Approximate values: calculated results with some random noise added.

This section concerns an oxygen–hafnium divacancy (v_{O}–v_{Hf}) in m-hafnium dioxide, whose metastable (−/2−) thermodynamic transition level above the valence band edge in approximate r2SCAN is about 1.3 eV.
Turning to the Ti–N complex (Ti_{Hf}–N_{O}) in m-hafnium dioxide, the approximate r2SCAN metastable (2+/+) thermodynamic transition level above the valence band edge amounts to about 0.8 eV.
According to approximate r2SCAN, the metastable (2−/3−) thermodynamic transition level above the valence band edge for a vacancy of O next to a vacancy of O in wurtzite BeO (P63mc) equals about 7.7 eV.
Property: metastable (−/2−) thermodynamic transition level above the valence band edge; system: the F–F complex (F_{i}–F_{i}) in 4H-carborundum; approximate r2SCAN value: about 1.59 eV.
Q: What is the approximate r2SCAN metastable (3+/2+) thermodynamic transition level above the valence band edge for a Cl substitutional on O (Cl_{O}) in monoclinic zirconium oxide (P2_1/c) (remark: the host may rearrange around Cl_O(+3))? A: -0.11 eV.
Next is a Ge substitutional on Si (Ge_{Si}) in beta-trisilicon tetranitride, where approximate r2SCAN puts the metastable (−/2−) thermodynamic transition level above the valence band edge at about 3.5 eV.
Our approximate HSE06 estimate of the metastable (+/0) thermodynamic transition level above the valence band edge for Cl on O's site next to Si on Al's site in alpha-Al2O3 (R-3c) is 6.03 eV.
For the metastable (−/2−) thermodynamic transition level above the valence band edge of the O–Si complex (O_{i}–Si_{Hf}) in o-hafnium dioxide (Pca2_1), approximate HSE06 yields 2.5 eV.
Note that the approximate HSE06 metastable (3+/2+) thermodynamic transition level above the valence band edge for P on N's site next to interstitial Ga in wurtzite GaN (P63mc) is 2.3 eV.
For the metastable (2−/3−) thermodynamic transition level above the valence band edge of W on Hf's site in HfO2 (Pca21), approximate PBE0 yields about 5.50 eV.
Turning to the C–C complex (C_{O}–C_{Al}) in corundum (aluminium oxide) (remark: a level of C_Al–C_O may be missing), the approximate HSE06 metastable (−/2−) thermodynamic transition level above the valence band edge amounts to 6.6 eV.
For a system consisting of the H–C complex (H_{i}–C_{O}) in polar orthorhombic hafnium dioxide (Pca2_1), the approximate HSE06 metastable (+/0) thermodynamic transition level above the valence band edge is about 3.32 eV.
Based on approximate HSE06, the metastable (+/0) thermodynamic transition level above the valence band edge for the Hf–C complex (Hf_{Zr}–C_{O}) in baddeleyite (zirconium oxide) is estimated at about 2.90 eV.
